According to ML-r2SCAN and r2SCAN+rVV10, Cs4CaSn3Se9 (R3, no. 146) has a static k value of 9.